Surrogate-model predictions

Task: estimate the ML-predicted r2SCAN meta-GGA result for vanadium migration by the interstitial mechanism in SnO in P4/nmm (tetragonal, charge +2).
Answer: migration barrier 0.94 eV

Q: What does ML-predicted HSE06 hybrid DFT give for interstitial selenium diffusion in zinc-blende CdTe (+2 charge state)?
A: The migration barrier is 0.75 eV.

Task: estimate the estimated r2SCAN meta-GGA result for Ru migration by the interstitial mechanism in ZnO in P63mc (wurtzite, charge 0).
Answer: migration barrier 1.23 eV

Task: estimate the ML-predicted r2SCAN meta-GGA result for the carbon–vacancy pair moving on the rhodium sublattice in fcc Rh.
Answer: migration barrier 1.26 eV